Machine-learning estimates for known or invented materials:

YSnSi4 [I4/mmm]; ML-r²SCAN; bare plasma frequency ω_pl 4.8 eV
Bi2InSc4Mg4AsS2 [P3m1]; ML-r²SCAN; bare plasma frequency ω_pl 2.7 eV
Sc4SiPTe2 [P2/m]; ML-r²SCAN; bare plasma frequency ω_pl 3.3 eV
ordered Y3SnTe0.5Se1.5 [C2/m]; ML-r2SCAN+rVV10; bare plasma frequency ω_pl 3.4 eV
CaYHf4ZrN [Pm]; ML-r²SCAN; bare plasma frequency ω_pl 2.4 eV
ScCu3Al9 [C2/m]; ML-r²SCAN; bare plasma frequency ω_pl 5.0 eV
Pd2AuSb [P4/mmm]; ML-r²SCAN; intraband plasma energy at the r2SCAN level 5.9 eV
Au12Cu5FeScPr5 [I4/mmm]; ML-r²SCAN; bare plasma frequency ω_pl 3.6 eV
HfMg6InCu [P-6]; ML-r²SCAN; bare plasma frequency ω_pl 3.7 eV
Ru3Au5 [Pmn21]; ML-r²SCAN; bare plasma frequency ω_pl 3.9 eV
RhFeHfB2 [I-4m2]; ML-r²SCAN; bare plasma frequency ω_pl 4.1 eV
Zn2CuAg [P4/mmm]; ML-r²SCAN; bare plasma frequency ω_pl 9.1 eV